Wherever a method is named below, the value is a machine-learned estimate of what it would give, not a calculation or measurement. Some random noise has been added.

This section concerns a nearest-neighbor N$_\text{i}$–Nb$_\text{Ge}$ pair in zinc-blende SiGe (an ordered alloy), whose binding energy (positive if they attract) (between neutral defects) in surrogate hybrid DFT (HSE06) is 3.1 eV.
When an interface between Ga$_{2}$O$_{3}$ and Ge(001) containing N substituting for Ge (remark: an idealized interface; a learned potential made the glass) is treated with surrogate DFT (r2SCAN), the dopant segregation energy (best interface site relative to the semiconductor interior, negative if the interface is preferred) is about -2.04 eV.
Based on surrogate hybrid DFT (HSE06), the E_bind (neutral defects, positive = bound) for the S–Fe complex (Sᵢ–Feᵢ) in zinc blende InP is estimated at about 1.5 eV.
Turning to Si-site Au complexed with Si-site La (Au_Si–La_Si) in zinc-blende Si0.5Ge0.5 (ordered alloy), the surrogate hybrid DFT (HSE06) pairing energy (neutral defects, positive = bound) amounts to 1.2 eV.
The surrogate DFT (r2SCAN) data give the relaxed interfacial work of separation for the In(101)-on-TiSi(210) (FeB structure) interface carrying 1/4 ML of Mn (remark: not checked against measurements) as 1.7 J m⁻².
Question: For Pt(001) deposited over Al at 3.2 atoms per nm² on In$_{2}$O$_{3}$(0001) (corundum structure) (remark: this method failed a lab check: a work of adhesion's change between two substrates), what is the film-substrate work of separation (including relaxation, with the impurity remaining on the surface where it is more stable) in surrogate r²SCAN+rVV10? Answer: about 3.3 J m⁻².
Within surrogate hybrid DFT (HSE06), the E_bind (neutral pair from neutral constituents, energy cost of separating the pair) for the complex formed by substitutional palladium and substitutional gold (Pd_{Ge}–Au_{Ge}) in diamond-cubic germanium comes to about 0.15 eV.
This section concerns the Ba_Si–O_Ge center in zinc-blende Si₀.₅Ge₀.₅ (an ordered alloy), whose association energy for neutral pair from neutral constituents (positive if bound) in surrogate hybrid DFT (HSE06) is about 3.8 eV.
Within surrogate hybrid DFT (HSE06), the binding energy (neutral defects, isolated defects minus complex) for a pair made of a scandium interstitial defect and a beryllium-on-germanium substitution in zinc blende SiGe (atomically ordered alloy) comes to 2.2 eV.
In the case of an interface between ScGe and SiGe(001) containing the N interstitial (remark: an idealized interface), the best-site segregation energy from surrogate DFT (r2SCAN) is -2.8 eV.
As for Sn(100) bonded to ZnWO$_{4}$(010) (wolframite structure) with O at 12.0 atoms per nm² in between (remark: not checked against measurements), the work of separation (relaxed, with the impurity staying on whichever surface gives the lower energy) with surrogate DFT (r2SCAN) comes out at 0.0 J m⁻².
